These calculated values have been blurred a little, so none is exact

* silicon, first-neighbour pair formed by a single Au atom replacing Si and P at a site normally held by Si: approximate HSE06 distance of the +1/0 level below the conduction band 0.71 eV
* 4H-SiC in P63mc, B_C substitution next to an oxygen atom occupying a carbon site: approximate HSE06 binding energy for B_C(-1) + O_C(+1) → B_C–O_C(0) 0.68 eV
* bixbyite In2O3, C on O's site next to C on O's site: approximate HSE06 (remark: a level of C_O–C_O may be missing) binding energy of the complex formed via C_O(+2) + C_O(+2) + 2 e⁻ → C_O–C_O(+2) 5.17 eV
* Hf0.5Zr0.5O2 in hafnia's polar orthorhombic form, with Hf and Zr in alternate (001) planes, Cr(i)^0, unpaired electrons: 2: approximate HSE06 (remark: If the spin changes on the way, to 4 unpaired electrons, the barrier in r2SCAN could be as low as 1.94 eV; If the spin changes on the way, to 4 unpaired electrons, the barrier in HSE06 could be as low as 1.79 eV) kinetic barrier to long-range diffusion (along [1 0 0]) 2.14 eV